Properties predicted by machine learning for materials that may not exist (not calculations):

ML-r²SCAN+rVV10 run on B₉H₆CoN₈O₂ in C2 finished: modulus of elasticity = 99 GPa
ML-r²SCAN+rVV10 run on AgInAl₂MgSb₂Te₃ in P1̄ finished: modulus of elasticity = 46 GPa
ML-r²SCAN+rVV10 run on ZrCaCs₂Te₄ in P2/m finished: modulus of elasticity = 42 GPa
ML-r²SCAN+U run on Co₈La₄Ca₃Ba₉O₃₀ in P1 finished: modulus of elasticity = 122 GPa
ML-DFT (r2SCAN) run on KF·2H₂O in Pmc2₁ finished: modulus of elasticity = 23 GPa
ML-r²SCAN+rVV10 run on Mo₂Ni₆SrRaAs₁₂ in Cm finished: modulus of elasticity = 112 GPa
ML-DFT (r2SCAN) run on Zn₅Al₆ScMg₆Ba in R3̄m finished: modulus of elasticity = 90 GPa
ML-r²SCAN+rVV10 run on ScBiSb₁₄Te₂₄ in P1̄ finished: modulus of elasticity = 38 GPa
ML-DFT (r2SCAN) run on PtLaP in P6₃/mmc finished: modulus of elasticity = 136 GPa
ML-DFT (r2SCAN) run on FeCoLi₄Se₄ in Pm finished: modulus of elasticity = 41 GPa
ML-r²SCAN+D4 run on Pr₂N in R3̄m finished: modulus of elasticity = 51 GPa
ML-r²SCAN+rVV10 run on TlBrF2 in C2/m finished: modulus of elasticity = 25 GPa
ML-r²SCAN+rVV10 run on InPt₂Pd₈ in C2/m finished: modulus of elasticity = 154 GPa
ML-DFT (r2SCAN) run on AuCuMg₂Y₂ in P6₃/mmc finished: modulus of elasticity = 67 GPa
ML-DFT (r2SCAN) run on AlCuPdMg₃Y₃ in P6̄ finished: modulus of elasticity = 72 GPa
ML-DFT (r2SCAN) run on Mn2Ni3IrZn2 in P6/mmm finished: modulus of elasticity = 192 GPa
ML-DFT (r2SCAN) run on Hf2CoCu2Fe2Os5Ir3Al5 in C2 finished: modulus of elasticity = 290 GPa
ML-r²SCAN+U run on Be₂LiBO₄ in Pc finished: modulus of elasticity = 332 GPa
ML-DFT (r2SCAN) run on Zr₃Sc₃Si₂P₄S₂₄Cl in P1 finished: modulus of elasticity = 28 GPa
ML-DFT (r2SCAN) run on LaSbHfO₆ in P312 finished: modulus of elasticity = 151 GPa
ML-DFT (r2SCAN) run on CoCaGe in I4₁md finished: modulus of elasticity = 92 GPa
ML-DFT (r2SCAN) run on Co₇Mn₃Dy₂ in P6̄m2 finished: modulus of elasticity = 132 GPa
ML-DFT (r2SCAN) run on NiFeTi₂Ge₂ in I4̄2d finished: modulus of elasticity = 227 GPa
ML-r²SCAN+rVV10 run on Sr29ScInBi6Te22 in P1 finished: modulus of elasticity = 49 GPa
ML-DFT (r2SCAN) run on PdAg₁₇AlCa₆Sr in P4/mmm finished: modulus of elasticity = 54 GPa
ML-DFT (r2SCAN) run on BaAl2O4 in Pmmn finished: modulus of elasticity = 120 GPa
ML-r²SCAN+rVV10 run on CrSnO₄ in P2₁/c finished: modulus of elasticity = 283 GPa
ML-DFT (r2SCAN) run on Na₂Se₂O₇ in Imma finished: modulus of elasticity = 68 GPa
ML-DFT (r2SCAN) run on In₃Pd₂Pt in P4/mmm finished: modulus of elasticity = 88 GPa
ML-DFT-PBEsol run on MgGa4Al4 in I4/mmm finished: modulus of elasticity = 47 GPa
ML-r²SCAN+rVV10 run on SnCrSe₃ in P2₁/m finished: modulus of elasticity = 54 GPa
ML-DFT (r2SCAN) run on Ti₄ZrC₅ in I4/m finished: modulus of elasticity = 445 GPa